Properties predicted by machine learning for known or invented materials

We ran ML-r2SCAN meta-GGA on Nb2Co2Ni [Immm] and found that its interband ε2 (1.5 eV) is 38.3.
We ran ML-r2SCAN+rVV10 and r2SCAN on Ag2SnSe2O [Cmc21] and found that its size of hydrostatic d is 5.54 pC/N.
We ran ML-HSE06+SOC on an Al0.5625Ga0.4375As0.6875P0.3125/In0.625Al0.375As0.6875Sb0.3125 heterostructure, strained to GaSb (001) and found that its predicted first layer's gap is 0.67 eV.
We ran ML-r2SCAN+SOC on Mg2SiF6 [P-3m1] and found that its conduction spin splitting is 0.0 meV.